A fitted model's guesses:

Mg-terminated KMgF₃(001) with an Au(111) overlayer was studied in ML-r2SCAN+rVV10, where its equilibrium interfacial distance d0 equals 2.9 Å. LaPO₄(001) with a Cu(001) overlayer was studied in ML-r2SCAN+rVV10, where its equilibrium interfacial distance d0 equals 1.8 Å. Co(0001) on YVO4(100) (zircon structure) was studied in ML-r2SCAN+rVV10, where its equilibrium interfacial distance d0 equals 1.7 Å. Within ML-r2SCAN+rVV10, HfSi(210) with a Re(0001) overlayer is found to have an equilibrium interfacial distance d0 of 1.9 Å. Within ML-r2SCAN+rVV10, Ca-terminated CaZrO₃(010) with a Cd(0001) overlayer is found to have an equilibrium interfacial distance d0 of 2.8 Å. N-terminated ε-TaN-type TaN(112̄1) with a Pt(111) overlayer was studied in ML-r2SCAN+rVV10, where its equilibrium interfacial distance d0 equals 1.6 Å. MoO₂(010) with a Pb(001) overlayer was studied in ML-r2SCAN+rVV10, where its equilibrium interfacial distance d0 equals 2.4 Å. B-terminated AlB₂(101̄4) with a W(110) overlayer was studied in ML-r2SCAN+rVV10, where its equilibrium interfacial distance d0 equals 1.6 Å. Ta-terminated Ta₂N(0001) with a CuPd(110) overlayer was studied in ML-r2SCAN+rVV10, where its equilibrium interfacial distance d0 equals 2.1 Å. Within ML-r2SCAN+rVV10, MgGa₂O₄(001) with an Ir(111) overlayer is found to have an equilibrium interfacial distance d0 of 2.3 Å. SrO-terminated SrTiO₃(001) with a TiN(001) overlayer was studied in ML-r2SCAN+rVV10, where its equilibrium interfacial distance d0 equals 2.3 Å. SrMoO₄(112) with a NiAl(110) overlayer was studied in ML-r2SCAN+rVV10, where its equilibrium interfacial distance d0 equals 1.5 Å. Within ML-r2SCAN+rVV10, TiO2-terminated BaTiO₃(001) with a Sb(0001) overlayer is found to have an equilibrium interfacial distance d0 of 2.8 Å. Within ML-r2SCAN+rVV10, Mo₂N(101) with a Sb(0001) overlayer is found to have an equilibrium interfacial distance d0 of 1.9 Å. Sn-terminated CaSnO₃(010) with a Pt₃Sn(111) overlayer was studied in ML-r2SCAN+rVV10, where its equilibrium interfacial distance d0 equals 2.1 Å. Within ML-r2SCAN+rVV10, AgMg(110) on RuSi(110) (caesium chloride structure) is found to have an equilibrium interfacial distance d0 of 2.3 Å. Within ML-r2SCAN+rVV10, Li₂CO₃(001) with a Pd(111) overlayer is found to have an equilibrium interfacial distance d0 of 2.5 Å. Within ML-r2SCAN+rVV10, VSi₂(0001) with a Pb(111) overlayer is found to have an equilibrium interfacial distance d0 of 2.5 Å. Na(110) on CoSi2(111) (fluorite structure) was studied in ML-r2SCAN+rVV10, where its equilibrium interfacial distance d0 equals 2.1 Å. CaF₂(111) with a Pb(001) overlayer was studied in ML-r2SCAN+rVV10, where its equilibrium interfacial distance d0 equals 3.1 Å. Within ML-r2SCAN+rVV10, LaAlO₃(101̄0) with a CuZn(110) overlayer is found to have an equilibrium interfacial distance d0 of 1.9 Å. Within ML-r2SCAN+rVV10, ZrC(001) with a Ni(111) overlayer is found to have an equilibrium interfacial distance d0 of 1.8 Å. Within ML-r2SCAN+rVV10, Hf-terminated SrHfO₃(010) with a Cd(0001) overlayer is found to have an equilibrium interfacial distance d0 of 2.7 Å. MoO₂(100) with a Co(0001) overlayer was studied in ML-r2SCAN+rVV10, where its equilibrium interfacial distance d0 equals 1.6 Å. Within ML-r2SCAN+rVV10, TiN(110) with an Al(111) overlayer is found to have an equilibrium interfacial distance d0 of 2.1 Å. Within ML-r2SCAN+rVV10, TiSi-terminated Ti₅Si₃(0001) with an Au(111) overlayer is found to have an equilibrium interfacial distance d0 of 2.0 Å. YAlO₃(100) with a Pb(001) overlayer was studied in ML-r2SCAN+rVV10, where its equilibrium interfacial distance d0 equals 2.5 Å. Within ML-r2SCAN+rVV10, rock salt-type TaN(110) with a Pt₃Sn(111) overlayer is found to have an equilibrium interfacial distance d0 of 2.1 Å. Within ML-r2SCAN+rVV10, LiNbO₃(112̄0) with a La(001) overlayer is found to have an equilibrium interfacial distance d0 of 1.2 Å. Within ML-r2SCAN+rVV10, Sn-terminated SrSnO₃(010) with a W(110) overlayer is found to have an equilibrium interfacial distance d0 of 1.5 Å. Within ML-r2SCAN+rVV10, Co(0001) on MgCO3(10−14) (calcite structure) is found to have an equilibrium interfacial distance d0 of 2.3 Å. C-terminated MoC(0001) with a Ni(111) overlayer was studied in ML-r2SCAN+rVV10, where its equilibrium interfacial distance d0 equals 1.3 Å.